Estimates, from a fitted model

# ML-estimated Poisson's ratio; ML-estimated formation enthalpy [eV/atom]; ML-estimated incompressibility [GPa]; ML-estimated Debye temperature θ_D [kelvins]
Ga0.99Al0.01 (Cmce) | 0.23, -0.06, 61, 320
LaFe0.15Co0.85O3 | 0.31, -2.60, 154, 420
Mn0.6Cu0.4Pt3 | 0.33, -0.24, 231, 270
RhBiO | 0.32, -0.74, 145, 270
Al2Nd2CaTe3O13 | 0.26, -2.60, 82, 380
Ti3BCN | 0.20, -1.30, 237, 850
Ca0.4Cd0.6CO3 | 0.34, -1.93, 91, 430
Ho2LaSbO7 | 0.27, -3.30, 163, 450
rock-salt HfO | 0.30, -2.72, 225, 360
Ta4Co | 0.35, -0.12, 203, 250
Sb0.8P0.2 | 0.26, 0.00, 40.7, 210
Sm2Ge2O7 | 0.31, -2.91, 139, 440
Zr3Ti7C7N3 | 0.19, -1.28, 245, 820
BaCa4Cd2N4 | 0.26, -0.69, 66, 330
ordered LiI0.75Br0.25 | 0.27, -1.50, 20.8, 200
Nb3Ti2C4N | 0.21, -1.00, 279, 780